These calculated values have been blurred a little, so none is exact

| Crystal | Symmetry | System | Functional | Remark | Result |
|---|---|---|---|---|---|
| 4H-SiC | P63mc | interstitial C next to interstitial C | approximate HSE06 | - | binding energy of the complex (isolated defects minus complex) for (C(i)-C(i))^{••} formed from C(i)^{•} + C(i)^{•} 3.52 eV |
| beta-silicon nitride | P6_3/m | Mg-H pair (Mg(Si)–H(i)) | approximate HSE06 | - | binding energy of the complex (isolated defects minus complex) for (Mg(Si)-H(i))′ formed from Mg(Si)′′ + H(i)^{•} 1.88 eV |
| monoclinic HfO2 | P21/c | C on O's site next to Lu on Hf's site | approximate HSE06 | - | binding energy of the complex (isolated defects minus complex) for (C(O)-Lu(Hf))^{×} formed from C(O)^{•} + Lu(Hf)′ 0.55 eV |
| zinc-blende GaAs | F-43m | Cu on Ga's site next to Te on As's site | approximate HSE06 | - | binding energy of the complex (isolated defects minus complex) for (Cu(Ga)-Te(As))′ formed from Cu(Ga)′′ + Te(As)^{•} 1.07 eV |
| alpha-quartz silica | - | N-S pair (NO–SO) | approximate HSE06 | - | binding energy of the complex (isolated defects minus complex) for (N(O)-S(O))^{×} formed from N(O)^{×} + S(O)^{×} 0.08 eV |
| α-alumina | - | Cl-Cl pair (ClO–ClO) | approximate HSE06 | - | binding energy of the complex (isolated defects minus complex) for neutral pair from neutral constituents 2.37 eV |
| α-SnO | P4/nmm | Ga on Sn's site next to a vacancy of O | approximate HSE06 | - | binding energy of the complex (isolated defects minus complex) for E_F at the VBM 0.07 eV |
| wurtzite ZnO | P63mc | Ga on Zn's site next to Si on Zn's site | approximate HSE06 | - | binding energy of the complex (isolated defects minus complex) for neutral pair from neutral constituents -1.53 eV |
| beta-gallium oxide | C2/m | Hf-Sn pair (HfGa–SnGa) | approximate HSE06 | - | binding energy of the complex (isolated defects minus complex) for (Hf(Ga)-Sn(Ga))^{••} formed from Hf(Ga)^{•} + Sn(Ga)^{•} -0.3 eV |
| InGaZnO4 | P2/m | vacancy of Zn next to a vacancy of Zn, an ordered alloy | approximate HSE06 | v_Zn–v_Zn(0) can rearrange into a lower defect; v_Zn–v_Zn can rearrange into a lower defect | binding energy of the complex (isolated defects minus complex) for E_F at midgap 0.57 eV |
| bromellite (beryllium oxide) | - | oxygen divacancy (VO–VO) | approximate HSE06 | - | binding energy of the complex (isolated defects minus complex) for (V(O)-V(O))^{••} formed from V(O)^{•} + V(O)^{•} 0.24 eV |